Crystal  Space group  System  Functional  Remark  Result
FeGe2  P63/mmc  (10-13) surface  ML-r²SCAN  -  surface energy γ 0.91 J/m^2
GeV2O5  #15  diffusion of interstitial vanadium, ion charge: 2, path: the easiest  ML-r2SCAN on a learned potential's paths  -  migration barrier 1.24 eV
(01-15)-oriented HfThCN surface  #166  -  ML-r²SCAN  -  E_vac − E_F 2.46 eV
LaY3B24  Cmmm  (133) surface  ML-r²SCAN  -  E_vac − E_F 3.99 eV
double-layer LaAgP2Te6  -  -  ML-r2SCAN+rVV10  this method failed a lab check  ideal work of separation 0.290 J/m^2
Sc3Ag2In4  C2/m  (131) surface  ML-RPBE  -  *NH adsorption energy ΔE from RPBE -1.11 eV
AgLiSb2S4  P-4m2  -  ML-r²SCAN  -  bulk elastic modulus 39.7 GPa
melt-quenched amorphous 65.3Lu2O3–21.5SiO2–13.2ZrO2 (mol%)  -  -  ML-r²SCAN  a learned potential made the glass  total dielectric constant (electronic + ionic) 14.6
NiP3/diamond(111) Schottky junction  -  -  ML-r2SCAN with HSE06 band edges  this method failed a lab check  n-type Schottky barrier height 4.08 eV
amorphous Ge6Se75Te19  -  -  ML-r2SCAN with HSE06's shift  a learned potential made the glass; this method failed a lab check  predicted optical band gap E_g from the Tauc plot 1.10 eV
Na4SbCo3S8  P21/c  -  ML-r²SCAN  -  electron effective mass m* 2.16 m0
(041)-oriented Lu5Rh2Th4 surface  #55  -  ML-r²SCAN  -  surface energy γ 1.19 J/m^2
amorphous SiO2/HfO2 with an oxide layer of 50% Na and 50% In  -  -  ML-r²SCAN  a learned potential made the glass; this method failed a lab check; the HfO2 is largely crystalline  change in threshold voltage -0.987 V
Cu3Ca2SbO6  R-3c  -  ML-r²SCAN  -  Tr(κ_L)/3 of the isotopically pure material at room temperature (BTE, r2SCAN functional) 9.6 W/mK
Ir2BSe  #160  -  ML-r²SCAN  -  Drude plasma frequency 5.35 eV
In0.625Al0.375P/In0.1875Ga0.8125P0.5625Sb0.4375 on In0.625Al0.375As(001)  -  -  ML-HSE06 with spin–orbit coupling  this method failed a lab check  VBM of In0.625Al0.375P relative to In0.1875Ga0.8125P0.5625Sb0.4375 -0.73 eV